Properties predicted by machine learning (not first-principles results):

Q: What does ML-r²SCAN give for AsSbSe [P21/c]?
A: The effective mass of holes is 0.64 mₑ.